Formula  Theory  Minimum interfacial distance [Å]
P63/mmc boron nitride (0001)/Fm-3m rubidium sulfide (110) stack  ML-r²SCAN+rVV10  3.2
P-31m strontium metaantimonate (10-11)/I-42d silver gallium selenide (110) stack  ML-r²SCAN+rVV10  1.8
Fm-3m copper(111)/Fm-3m rhodium(110) stack  ML-r²SCAN+rVV10  2.5
F-43m ZnTe(110) on P-1 In4Sn3O12(01-1)  ML-r²SCAN+rVV10  1.9